Estimates, from a fitted model

For each compound: ML-estimated band gap [electron-volts]; ML-estimated mean atomic volume [Å³/atom]; ML-estimated melting temperature T_m [kelvins]; ML-estimated highest phonon frequency [cm^-1]; ML-estimated shear modulus [GPa]
Sr2InPb9AuO16 = 2.02, 17.13, 1153, 622, 26.9
Li0.95Au0.05SbSe2 = 0.84, 23.6, 913, 288, 14.8
Co0.04VPb0.96O3 = 1.72, 13.48, 1547, 870, 38.9
Cd0.675Zn0.075In2.1Ag0.2Te4 = 0.92, 34.3, 1005, 190, 14.0
Ce3.96B0.04Se3O4 = 1.63, 20.0, 1972, 480, 36.2
Cs2MgGeO4 = 5.25, 18.71, 1480, 802, 23.1
CrTe2Tl = 0.08, 27.6, 1106, 205, 20.1
Lu2ClIO2 = 4.84, 20.8, 1717, 584, 26.9
OsCl3.92F0.08 = 1.44, 24.7, 472, 501, 7.9
CsLuSe2 = 3.13, 31.0, 1727, 182, 24.2
monoclinic Ca2FePdO6 (P2_1/c) = 0.56, 11.13, 1607, 635, 67
Mg0.94Hg0.06Se = 3.58, 21.1, 1612, 264, 35.0
monoclinic Sr2BaWO6 (P2_1/c) = 3.62, 15.34, 2350, 814, 45.0
EuBi4S7 = 0.85, 25.5, 1198, 282, 23.2
Sr0.96Ba0.04O = 5.53, 17.29, 2592, 291, 56
Cd0.94Sr0.06Au2O4 = 1.95, 12.87, 1265, 632, 46.1